Machine-learning estimates, not calculations

{"compound": "Fd-3m LuRh2(110) on Fm-3m NiSi2(110)", "method": "ML-estimated r²SCAN+rVV10", "work of separation [J m⁻²]": 3.8}
{"compound": "Mo3Ge(110) on Lu(10-11)", "method": "ML-estimated r²SCAN+rVV10", "work of separation [J m⁻²]": 3.8}
{"compound": "Cr2AlC(0001) on AuSn(10-11)", "method": "ML-estimated r²SCAN+rVV10", "work of separation [J m⁻²]": 3.1}
{"compound": "film of Co(0001) on NbSi2(0001) (C40 type)", "method": "ML-estimated r²SCAN+rVV10", "remark": "this method has passed no lab check, and failed one on pairs that react", "work of separation [J m⁻²]": 4.3}
{"compound": "LuPd(110) on ZrGe(110)", "method": "ML-estimated r²SCAN+rVV10", "work of separation [J m⁻²]": 2.2}
{"compound": "Lu(0001) on ThCu2P2(0001)", "method": "ML-estimated r²SCAN+rVV10", "remark": "this method failed a lab check: work of separation", "work of separation [J m⁻²]": 2.9}
{"compound": "SrRuO3(010) on LaNi2(100)", "method": "ML-estimated r²SCAN+rVV10", "work of separation [J m⁻²]": 4}
{"compound": "ZrGe(001) on TiO(001)", "method": "ML-estimated r²SCAN+rVV10", "work of separation [J m⁻²]": 2.3}
{"compound": "Fm-3m Co(111) on Pm-3m HoHg(110)", "method": "ML-estimated r²SCAN+rVV10", "work of separation [J m⁻²]": 3}
{"compound": "CoSi2(111) on Cu2CdGeS4(010)", "method": "ML-estimated r²SCAN+rVV10", "remark": "this method failed a lab check: work of separation", "work of separation [J m⁻²]": 1}
{"compound": "C2/m Nb6C5(11-1) on Fm-3m AcH2(110)", "method": "ML-estimated r²SCAN+rVV10", "work of separation [J m⁻²]": 1.9}
{"compound": "film of Sr(001) on ZnTiO3(10−14) (ilmenite type)", "method": "ML-estimated r²SCAN+rVV10", "remark": "this method failed a lab check: a work of adhesion's change between two substrates", "work of separation [J m⁻²]": 1.5}
{"compound": "RbI(100) on KBrO3(11-20)", "method": "ML-estimated r²SCAN+rVV10", "work of separation [J m⁻²]": 0.2}
{"compound": "Pm-3m YAg(110) on P-3m1 Ho2O2Se(01-11)", "method": "ML-estimated r²SCAN+rVV10", "remark": "this method failed a lab check: work of separation", "work of separation [J m⁻²]": 1.8}
{"compound": "WSi2(001) on InGaSb2(100) [zincblende (110)]", "method": "ML-estimated r²SCAN+rVV10", "remark": "this method failed a lab check: work of separation", "work of separation [J m⁻²]": 1.4}
{"compound": "P-6m2 ZrTe(11-20) on C2/m Ni3Sn4(20-1)", "method": "ML-estimated r²SCAN+rVV10", "work of separation [J m⁻²]": 1.9}
{"compound": "Cmcm ZrSi(010) on Pna21 BiInO3(110)", "method": "ML-estimated r²SCAN+rVV10", "remark": "this method failed a lab check: work of separation", "work of separation [J m⁻²]": 1.2}
{"compound": "film of Ga(010) on HfO2(001) (tetragonal zirconia structure)", "method": "ML-estimated r²SCAN+rVV10", "remark": "this method failed a lab check: a work of adhesion's change between two substrates", "work of separation [J m⁻²]": 0.9}
{"compound": "Pm-3m ZrRu(110) on P4/mmm CuAu(101)", "method": "ML-estimated r²SCAN+rVV10", "work of separation [J m⁻²]": 3.4}
{"compound": "YCu5(0001) on Mg2Sn(111)", "method": "ML-estimated r²SCAN+rVV10", "remark": "this method failed a lab check: work of separation", "work of separation [J m⁻²]": 2.3}
{"compound": "tetragonal YSi2(001) on Pd(110)", "method": "ML-estimated r²SCAN+rVV10", "work of separation [J m⁻²]": 4.5}
{"compound": "Ni3Se2(11-20) on InGaP2(001) [zincblende (100)]", "method": "ML-estimated r²SCAN+rVV10", "remark": "this method failed a lab check: work of separation", "work of separation [J m⁻²]": 2.4}
{"compound": "YbSi2(10-11) on Bi2Te2S(0001)", "method": "ML-estimated r²SCAN+rVV10", "remark": "this method failed a lab check: work of separation", "work of separation [J m⁻²]": 0.6}
{"compound": "Pm-3m LaMg(100) on P-3m1 Ta2C(01-11)", "method": "ML-estimated r²SCAN+rVV10", "work of separation [J m⁻²]": 2.2}